Estimated by a model fitted to DFT

Task: estimate the ML-estimated HSE06 result for Ba substituting for Al paired with Ta replacing an Al atom in alpha-Al2O3 (R-3c) (remark: shallow levels aren't counted).
Answer: +2/+1 level, VBM-referenced 0.79 eV

Task: estimate the estimated HSE06 result for a nearest-neighbor pair of interstitial N and P on the Si site in quartz (SiO2) (P3221) (remark: shallow levels aren't counted).
Answer: (+3/+2) level measured from the valence band maximum 0.12 eV

Q: What does estimated HSE06 give for the Ag_Hf-C_O complex in monoclinic HfO2 (P21/c) (remark: shallow levels aren't counted)?
A: The -3/-5 ionization level above the VBM is 4.07 eV.

Q: What does ML-predicted HSE06 give for Te occupying one O site directly beside C occupying one O site in baddeleyite (ZrO2) (remark: shallow levels aren't counted)?
A: The 0/-2 level, VBM-referenced is 3.68 eV.

Task: estimate the estimated HSE06 result for a complex of C at an interstitial site and substitutional N on the Ge site at nearest-neighbour separation in SiGe, ordered as zinc blende (the real alloy is random) (remark: shallow levels aren't counted).
Answer: +1/0 level relative to the VBM 0.28 eV

Task: estimate the ML-predicted HSE06 result for the nearest-neighbour configuration of one Cl atom in place of a host O atom and a single As atom replacing O in rutile SnO2 (remark: shallow levels aren't counted).
Answer: transition level above valence band (+6/+4) 0.7 eV

Task: estimate the estimated HSE06 result for a complex of a Lu_La substitution and a manganese atom at an interstitial site in hexagonal La2O3 (remark: shallow levels aren't counted).
Answer: ε(+1/0) above the valence band maximum 3.55 eV

Q: What does ML-estimated HSE06 give for a gallium atom at an interstitial site paired with an extra, interstitial lithium atom in β-Ga2O3 (C2/m) (remark: shallow levels aren't counted)?
A: The E(+4/+2) − E_VBM is 3.21 eV.

Q: What does estimated HSE06 give for Si on In's site next to interstitial C in c-In2O3 (remark: shallow levels aren't counted)?
A: The thermodynamic +5/+3 level above the valence band is 1.17 eV.

Task: estimate the ML-predicted HSE06 result for P on In's site next to Sc on In's site in zinc-blende InP (F-43m) (remark: shallow levels aren't counted).
Answer: thermodynamic +2/+1 level above the valence band 0.94 eV

Q: What does ML-predicted HSE06 give for interstitial H next to interstitial Mn in anatase TiO2 (I41/amd) (remark: shallow levels aren't counted)?
A: The transition level above valence band (+2/+1) is 3.21 eV.

Task: estimate the ML-estimated HSE06 result for a complex of substitutional F on the O sublattice and Li at a La site in rhombohedral LaAlO3 (remark: shallow levels aren't counted).
Answer: energy of the +2/+1 transition above the valence band top 0.18 eV